Learned estimates of DFT results for materials that may not exist (not first-principles results).

ML-r2SCAN+rVV10 shifted to the HSE06 gap gives KLiBr3 (I4/mmm) a c-axis refractive index at 589 nm of 2.77.

ML-r2SCAN shifted to the HSE06 gap gives MgCdSe2 (Pmc21) a c-axis refractive index at 589 nm of 2.41.

ML-r2SCAN+rVV10 shifted to the HSE06 gap gives NaHg2InTe4 (I-42m) a c-axis refractive index at 589 nm of 3.49.

ML-r2SCAN+U shifted to the HSE06 gap predicts that FeP2O4 (P-42m) has a c-axis refractive index at 589 nm of 1.85.

ML-r2SCAN shifted to the HSE06 gap gives BaGe4(AsO4)6 (R-3) a c-axis refractive index at 589 nm of 1.76.

ML-r2SCAN+U shifted to the HSE06 gap predicts that BaDy2MnO5 (P2_1/c) has a c-axis refractive index at 589 nm of 2.06.

ML-r2SCAN shifted to the HSE06 gap gives Ca3SrSb2O9 (P-3m1) a c-axis refractive index at 589 nm of 1.92.

ML-r2SCAN+U shifted to the HSE06 gap gives NiCoTeO4 (P4122) a c-axis refractive index at 589 nm of 2.25.